{"compound": "α-Al (100) deposited on cubic SrTe (100)", "method": "ML-r²SCAN+rVV10", "remark": "this method failed a lab check", "work of separation per unit area [J m⁻²]": 0.55}
{"compound": "cubic Nb3Al2C (100) deposited on cubic BeSe (100)", "method": "ML-r²SCAN+rVV10", "remark": "this method failed a lab check", "work of separation per unit area [J m⁻²]": 2.06}
{"compound": "cubic Li2AgSb (110) deposited on cubic AlAs (110)", "method": "ML-r²SCAN+rVV10", "remark": "this method failed a lab check", "work of separation per unit area [J m⁻²]": 0.82}
{"compound": "P6/mmm VB2(10-11) on P-3m1 MgBr2(0001), fit 2", "method": "ML-r²SCAN+rVV10", "remark": "this method failed a lab check", "work of separation per unit area [J m⁻²]": 0.30}
{"compound": "hexagonal WN (0001) deposited on monoclinic V2O5 (001)", "method": "ML-r²SCAN+rVV10", "remark": "this method failed a lab check", "work of separation per unit area [J m⁻²]": 3.17}
{"compound": "α-W (110) deposited on hcp Lu (10-10), coincidence cell 4", "method": "ML-r²SCAN+rVV10", "remark": "this method failed a lab check", "work of separation per unit area [J m⁻²]": 3.62}
{"compound": "bcc Ra (110) deposited on monoclinic Lu2SiO5 (11-1)", "method": "ML-r²SCAN+rVV10", "remark": "this method failed a lab check", "work of separation per unit area [J m⁻²]": 0.96}
{"compound": "TaN (10-10) (P-6m2) deposited on hexagonal MoC (11-20)", "method": "ML-r²SCAN+rVV10", "remark": "this method failed a lab check", "work of separation per unit area [J m⁻²]": 3.01}
{"compound": "trigonal CaMg2N2 (0001) deposited on cubic BaMoO3 (111)", "method": "ML-r²SCAN+rVV10", "remark": "this method failed a lab check", "work of separation per unit area [J m⁻²]": 2.04}
{"compound": "Fd-3m Ge(100) on Pm-3m BaGeO3(110), fit 3", "method": "ML-r²SCAN+rVV10", "remark": "this method failed a lab check", "work of separation per unit area [J m⁻²]": 1.43}
{"compound": "I4/mmm TiH2(112) on P42/mnm V8N(210)", "method": "ML-r²SCAN+rVV10", "remark": "this method failed a lab check", "work of separation per unit area [J m⁻²]": 3.88}
{"compound": "P63/mmc MnSb(10-10) on Pm-3m Ni3Si(100)", "method": "ML-r²SCAN+rVV10", "remark": "this method failed a lab check", "work of separation per unit area [J m⁻²]": 2.90}
{"compound": "hexagonal Ru7B3 (0001) deposited on orthorhombic Pd7Se4 (010), coincidence cell 4", "method": "ML-r²SCAN+rVV10", "remark": "this method failed a lab check", "work of separation per unit area [J m⁻²]": 3.42}
{"compound": "P213 RhSi(110) on F-43m CdSe(110), fit 2", "method": "ML-r²SCAN+rVV10", "remark": "this method failed a lab check", "work of separation per unit area [J m⁻²]": 0.97}
{"compound": "rhombohedral RbLaO2 (0001) deposited on cubic CaS (100)", "method": "ML-r²SCAN+rVV10", "remark": "this method failed a lab check", "work of separation per unit area [J m⁻²]": 0.12}
{"compound": "cubic PdCu3 (110) deposited on rhombohedral Bi2Se3 (0001)", "method": "ML-r²SCAN+rVV10", "remark": "this method failed a lab check", "work of separation per unit area [J m⁻²]": 1.41}